{"formula": "Tl4KCsB2Se6", "sg": "P2_1/m", "xc": "ML-r2SCAN+rVV10 shifted to the HSE06 gap", "index of refraction at 589 nm": 2.93}